Wherever a method is named below, the value is a machine-learned estimate of what it would give, not a calculation or measurement. Some random noise has been added.

In ML-predicted HSE06 hybrid DFT, the binding energy of the complex (neutral defects, > 0 is attractive) associated with Pt_i-V_O in tetragonal O3SrTi is 2.2 eV.
For a vacancy of Ga next to La on Ga's site in InGaZnO4 (P2/m, an ordered alloy), the binding energy (positive if they attract) (between neutral defects) expected from ML-predicted HSE06 hybrid DFT is 0.69 eV.
Going by ML-predicted HSE06 hybrid DFT, the binding energy (neutral defects, positive means attraction) for a substitutional Bi impurity at the Ce site adjacent to a N interstitial defect in fluorite ceria should be 2.6 eV.
Applied to interstitial Pd next to interstitial Co (Pd$_{\mathrm{i}}$–Co$_{\mathrm{i}}$) in rhombohedral LaAlO$_{3}$ (R$\bar{3}$c, rhombohedral), ML-predicted HSE06 hybrid DFT gives the binding energy E$_{b}$ for neutral defects (isolated defects minus complex) as 0.7 eV.
If you need the complex binding energy for neutral pair from neutral constituents (energy cost of separating the pair) for a pair made of a Sr-for-Zn substitution and a Ga-for-Zn substitution in zinc blende ZnSe (No. 216), ML-predicted HSE06 hybrid DFT gives about 0.8 eV.
ML-predicted HSE06 hybrid DFT | a nearest-neighbor V_Sc–Sr_Sc pair in cubic scandium(III) oxide (Ia-3) | binding energy Eb (neutral defects, > 0 is attractive) | -1.0 eV
Note on P on F's site next to interstitial O in CaF2 (Fm-3m): pair binding energy for neutral pair from neutral constituents (energy cost of separating the pair) with ML-predicted HSE06 hybrid DFT is 5.3 eV.
The ML-predicted HSE06 hybrid DFT number for the pair binding energy (neutral pair from neutral constituents, energy cost of separating the pair) of a Si–As defect pair (Si(Ga)–As(N)) in alpha-GaN is 0.31 eV.
